rhombohedral RhOF (space group R-3) was studied in ML-HSE06, where its high-frequency relative permittivity equals 5.83. trigonal Hf$_{3}$As$_{2}$Se$_{9}$ (space group P31m) was studied in ML-r²SCAN, where its estimated electronic band gap equals 1.06 eV. a CoSi$_{2}$(111) contact to monolayer GaTe was studied in ML-r2SCAN+rVV10 with HSE06 band edges (remark: this method failed a lab check), where its electron barrier height equals 1.27 eV. I41md NbAs(001) on P-3m1 HgO2H2(0001) was studied in ML-r2SCAN+rVV10 with HSE06 band edges (remark: this method failed a lab check), where its electron barrier height equals 0.03 eV.